Estimated by a model fitted to DFT

Q: What does ML-predicted HSE06 give for a complex of Ca on the La site and Ga replacing an Al atom in rhombohedral LaAlO3 (remark: shallow levels aren't counted)?
A: The transition level below conduction band (+1/-1) is 5.01 eV.

Q: What does ML-predicted HSE06 give for Cd on the Hf sublattice with F on the O sublattice as its nearest neighbour in HfZrO4 (Pc) (an ordered alloy)?
A: The neutral complex dissociation energy is 4.87 eV.

Q: What does ML-HSE06 give for substitutional Ag on the Hf sublattice next to Ti replacing a Hf atom in monoclinic HfO2 (P21/c) (remark: shallow levels aren't counted)?
A: The transition level above valence band (+1/0) is 0.48 eV.

Task: estimate the estimated HSE06 result for the Li_Al-Si_Al complex in α-Al2O3 (R-3c).
Answer: binding energy (positive if they attract) (Fermi level at the conduction band's bottom) -0.91 eV

Task: estimate the ML-estimated r2SCAN result for the -2 state of S_int in GaSb (zinc-blende).
Answer: rate-limiting migration barrier 1.21 eV

Q: What does ML-HSE06 give for a single S atom replacing O directly beside the Mo_Ga substitutional defect in monoclinic Ga2O3 (remark: shallow levels aren't counted)?
A: The ε(+6/+5) − E_V is 0.48 eV.

Q: What does ML-r2SCAN give for interstitially diffusing N [-1] in InP (zinc-blende)?
A: The long-range migration barrier is 1.59 eV.

Task: estimate the ML-HSE06 result for the Ta_W-F_i complex in 2H-WSe2 (P63/mmc).
Answer: binding energy (positive if they attract) (between neutral defects) 0.05 eV

Task: estimate the ML-HSE06 result for interstitial O with an interstitial C atom as its nearest neighbour in rutile SnO2.
Answer: binding energy (positive if they attract) (C_i(+4) + O_i(0) → C_i–O_i(+4)) 0.78 eV

Task: estimate the ML-predicted HSE06 result for the C-on-O substitution and C at a site normally held by Zr on neighbouring sites in monoclinic ZrO2 (remark: shallow levels aren't counted).
Answer: (-2/-4) level measured from the valence band maximum 4.75 eV

Q: What does ML-HSE06 give for F substituting for O adjacent to substitutional Zn on the La site in hexagonal La2O3?
A: The binding energy (positive if they attract) (F_O(+1) + Zn_La(0) → F_O–Zn_La(+1)) is 0.35 eV.

Q: What does ML-HSE06 give for Fe on Al's site next to Re on Al's site in wurtzite AlN (P63mc)?
A: The binding energy (positive if they attract) (between neutral defects) is 0.82 eV.

Task: estimate the ML-estimated HSE06 result for a complex of B occupying one Si site and one Mn atom in place of a host Hf atom at nearest-neighbour separation in HfSiO4 (I41/amd) (remark: shallow levels aren't counted).
Answer: thermodynamic charge transition level (0/-1) from the valence band 1.75 eV

Q: What does ML-predicted HSE06 give for O atom at an interstitial site carrying total charge -2 in SiGe, ordered as zinc blende (the real alloy is random)?
A: The long-range migration barrier is 1.72 eV.

Task: estimate the surrogate HSE06 result for La occupying one Ga site and P on the N sublattice on neighbouring sites in wurtzite GaN (P63mc).
Answer: charge-conserving binding energy for La_Ga(+1) + P_N(0) → La_Ga–P_N(+1) 0.08 eV

Task: estimate the surrogate HSE06 result for a complex of Be in place of one Ga atom and P replacing an As atom in zinc-blende GaAs.
Answer: binding energy with pair and constituents neutral -0.01 eV